These calculated values have been blurred a little, so none is exact

compound & symmetry & system & theory & result \\
\hline
4H-SiC & - & H$_{i}$-C$_{i}$ & approximate HSE06 & pair binding energy (E$_{F}$ at the VBM, positive if bound) 0.03 eV \\
monoclinic HfO$_{2}$ & P2$_{1}$/c & Cu$_{i}$-Zr$_{Hf}$ & approximate HSE06 & pair binding energy (Zr$_{Hf}^{×}$ + Cu$_{i}^{••}$ ⇌ (Zr$_{Hf}$–Cu$_{i}$)$^{••}$, positive if bound) -0.17 eV \\